Values estimated by a neural network (not first-principles results).

amorphous iron-yttrium-silicon (78 at.% Fe, 18 at.% Y and 4 at.% Si) was studied in ML-DFT (r2SCAN) (remark: a learned potential made the glass; the modulus is about 15% above a fully relaxed glass's), where its tensile modulus equals 96 GPa.
Within ML-r2SCAN+rVV10, amorphous Ge35Si3Te55Se7 (remark: a learned potential made the glass) is found to have a tensile modulus of 22.8 GPa.
amorphous Al64Mg21P15 oxide was studied in ML-r2SCAN+rVV10 (remark: a learned potential made the glass), where its tensile modulus equals 122 GPa.
Within ML-r2SCAN+rVV10, amorphous silicon-tellurium (43 at.% Si and 57 at.% Te) (remark: a learned potential made the glass) is found to have a tensile modulus of 22.5 GPa.
Within ML-r2SCAN+rVV10, amorphous antimony-selenium (12 at.% Sb and 88 at.% Se) (remark: a learned potential made the glass) is found to have a tensile modulus of 13.6 GPa.
Within ML-DFT (r2SCAN), amorphous lutetium-titanium-boron (64 at.% Lu, 31 at.% Ti and 5 at.% B) (remark: a learned potential made the glass; the modulus is about 15% above a fully relaxed glass's) is found to have a tensile modulus of 56 GPa.
Within ML-r2SCAN+rVV10, amorphous Ge91Si9 oxide (remark: a learned potential made the glass) is found to have a tensile modulus of 44.8 GPa.
Within ML-r2SCAN+rVV10, amorphous Ta49Ge23Ti19Nb9 oxide (remark: a learned potential made the glass) is found to have a tensile modulus of 83 GPa.
amorphous Hf31.6B2O66.3 was studied in ML-r2SCAN+rVV10 (remark: a learned potential made the glass), where its tensile modulus equals 148 GPa.
amorphous Zr19.9Y9.4Hf5.6O65.1 was studied in ML-r2SCAN+rVV10 (remark: a learned potential made the glass), where its tensile modulus equals 135 GPa.
Within ML-DFT (r2SCAN), amorphous Co38B53Zr9 (remark: a learned potential made the glass; the modulus is about 15% above a fully relaxed glass's) is found to have a tensile modulus of 229 GPa.
Within ML-r2SCAN+rVV10, amorphous Zn25.9Sn13.6In3O57.5 (remark: a learned potential made the glass) is found to have a tensile modulus of 110 GPa.
amorphous silicon-selenium (36 at.% Si and 64 at.% Se) was studied in ML-r2SCAN+rVV10 (remark: a learned potential made the glass), where its tensile modulus equals 14.4 GPa.
Within ML-r2SCAN+rVV10, amorphous Ag94Ba6 oxide (remark: a learned potential made the glass) is found to have a tensile modulus of 52.7 GPa.
amorphous Sn24.4W4.2Ga3.9O67.4 was studied in ML-r2SCAN+rVV10 (remark: a learned potential made the glass), where its tensile modulus equals 114 GPa.
Within ML-r2SCAN+rVV10, amorphous Si19.8B12Zr3.5O64.7 (remark: a learned potential made the glass) is found to have a tensile modulus of 49.7 GPa.
Within ML-r2SCAN+rVV10, amorphous Fe53Lu32Al15 oxide (remark: a learned potential made the glass) is found to have a tensile modulus of 109 GPa.
amorphous lanthanum-carbon-nitrogen-hydrogen (12 at.% La, 21 at.% C, 14 at.% N and 53 at.% H, 2.236 g/cc) was studied in ML-r2SCAN+rVV10 (remark: a learned potential made the glass), where its tensile modulus equals 116 GPa.
amorphous Ta18.8Ca6.3Ti4B4O67.1 was studied in ML-r2SCAN+rVV10 (remark: a learned potential made the glass), where its tensile modulus equals 85 GPa.
Within ML-r2SCAN+rVV10, amorphous Ga21.5In15.9Zn3.3O59.3 (remark: a learned potential made the glass) is found to have a tensile modulus of 111 GPa.
amorphous niobium-aluminum-hydrogen (54 at.% Nb, 31 at.% Al and 15 at.% H, 1.728 g/cc) was studied in ML-r2SCAN+rVV10 (remark: a learned potential made the glass), where its tensile modulus equals 120 GPa.
amorphous Ge55In6S27Te12 was studied in ML-r2SCAN+rVV10 (remark: a learned potential made the glass), where its tensile modulus equals 46.2 GPa.
Within ML-r2SCAN+rVV10, amorphous magnesium-tellurium (14 at.% Mg and 86 at.% Te) (remark: a learned potential made the glass) is found to have a tensile modulus of 22.0 GPa.
amorphous Hf48La36Sr16 oxynitride with 43% N was studied in ML-r2SCAN+rVV10 (remark: a learned potential made the glass), where its tensile modulus equals 92 GPa.
amorphous Al18.2Zr11.6Si6.5O63.6 was studied in ML-r2SCAN+rVV10 (remark: a learned potential made the glass), where its tensile modulus equals 127 GPa.
Within ML-r2SCAN+rVV10, amorphous strontium-hafnium-selenium (46 at.% Sr, 20 at.% Hf and 34 at.% Se) (remark: a learned potential made the glass) is found to have a tensile modulus of 34.3 GPa.
Within ML-r2SCAN+rVV10, amorphous Si23.2La10.8Ga6O36.6N23.4 (remark: a learned potential made the glass) is found to have a tensile modulus of 108 GPa.
Within ML-r2SCAN+rVV10, amorphous aluminum-carbon-hydrogen (33 at.% Al, 63 at.% C and 4 at.% H, 2.728 g/cc) (remark: a learned potential made the glass) is found to have a tensile modulus of 267 GPa.
amorphous Zr19Nb9.8Si2.9O68.3 was studied in ML-r2SCAN+rVV10 (remark: a learned potential made the glass), where its tensile modulus equals 111 GPa.
Within ML-r2SCAN+rVV10, amorphous Si24.5Ta5La3.6O66.9 (remark: a learned potential made the glass) is found to have a tensile modulus of 64 GPa.
Within ML-r2SCAN+rVV10, amorphous SiC1.857 (2.896 g/cc) (remark: a learned potential made the glass) is found to have a tensile modulus of 306 GPa.
Within ML-DFT (r2SCAN), amorphous Ni49B36Ti15 (remark: a learned potential made the glass; the modulus is about 15% above a fully relaxed glass's) is found to have a tensile modulus of 185 GPa.